Estimated by a model fitted to DFT

ML-predicted r²SCAN run on 3C-SiC (space group #216), migration of the P interstitial, q = +1 finished: migration barrier = 1.94 eV
surrogate HSE06 run on zinc-blende InP (space group #216), migration of the Zr interstitial, q = +1 finished: migration barrier = 1.82 eV
ML-estimated r²SCAN run on Y2O3 (space group Ia-3), Ti migration by the interstitial mechanism, bixbyite, charge 0 finished: migration barrier = 1.56 eV
ML-predicted r²SCAN run on tetragonal ZrO2 (space group #137), migration of the Ge interstitial, q = +4 finished: migration barrier = 2.32 eV